Surrogate-model predictions for real and hypothetical materials.

[ML-r2SCAN] Rb6Mg9H24Rh3Au2 (P3): distance to the next conduction band = 0.86 eV
[ML-r²SCAN shifted to the HSE06 gap + SOC] LaSiAsSeO3 (P1): refractive index at long wavelengths = 2.20
[ML-r²SCAN with HSE06 band edges] Hf2Ga/ZnSe (110) interface (remark: this method failed a lab check): hole barrier = 1.68 eV
[ML-HSE06] LaTaS4 (C2/c): predicted least direct gap with spin-orbit coupling = 2.65 eV
[ML-r²SCAN+rVV10] AgInGeS4 (I-4): electron mass (in the ab plane) = 0.254 m_e
[ML-r²SCAN+rVV10 shifted to the HSE06 gap] CsRbCdBr4 (P21/m): Abbe number = 29.5
[ML-r²SCAN+rVV10] LaInTe3 (P21/m): electron density of states mass = 0.57 m_e
[ML-r²SCAN+U shifted to the HSE06 gap] NiMnF4 (I41md): onset of direct absorption at 1 per μm = 5.00 eV
[ML-r2SCAN] Mg4Al9Zn17Ga6Te (P4/mmm): interband ε2 (0.5 eV) = 176
[ML-HSE06] CuMg(SeO4)2 (P21/c): electronic polarisability = 14.2 Å³ per formula unit
[ML-r2SCAN] Sr2Ca2LaYIn2Ag8 (P63mc): elastic constant (C13) = 36 GPa
[ML-r2SCAN] CaPd2Pt2 (P4/mbm): plasmonic quality −ε1/ε2 at 633 nm = 0.25
[ML-r²SCAN + SOC] C12H18BBrN3P (P-1): valence spin splitting = 0.00 meV
[ML-r²SCAN+rVV10] melt-quenched amorphous Zn0.72Sr0.28O (remark: a learned potential made the glass): mean bond length = 2.183 Å
[ML-r2SCAN] Ta2CoIrIn2 (Pm): cohesive energy with spin-orbit coupling = 5.39 eV/atom
[ML-r2SCAN] Ni2RhTaO6 (Fm-3m): cohesive energy = 5.64 eV/atom
[ML-r²SCAN+U] LiMn2O(AsO4)2 (Pnma): Young's modulus = 117 GPa
[ML-r2SCAN] BaY5CoGe5 (C2/m): Debye temperature = 314 K
[ML-r²SCAN+U] SrZnNbF6 (P312): Debye temperature of the mean phonon frequency = 450 K
[ML-r2SCAN] Nb2FeRuSb2 (Pm): vibrational free energy (298 K) = -9 meV/atom
[ML-r²SCAN+rVV10 and r²SCAN] In7Te10 (R32): largest longitudinal e = 0.06 C/m²
[ML-r2SCAN] YVGe3 (P63/mmc): Young's modulus = 152 GPa
[ML-r2SCAN] YSc2FeSn2 (P2/m): unscreened plasma energy of free electrons = 1.99 eV
[ML-r²SCAN+U] manganese sulfite (MnSO3) (P21/c), (010) surface plane: predicted gap at face = 3.90 eV